{"formula": "AgV3AlTiS6", "sg": "Pna21", "xc": "ML-r²SCAN", "electron Frohlich coupling": 0.96}
{"formula": "TaAlCa2O6", "sg": "R32", "xc": "ML-r²SCAN", "electron Frohlich coupling": 3.59}
{"formula": "ZrInTbS5", "sg": "P21/c", "xc": "ML-r²SCAN+rVV10 and r²SCAN", "electron Frohlich coupling": 1.47}
{"formula": "Sr2SiPo2S2", "sg": "I41md", "xc": "ML-r²SCAN+rVV10 and r²SCAN", "electron Frohlich coupling": 1.09}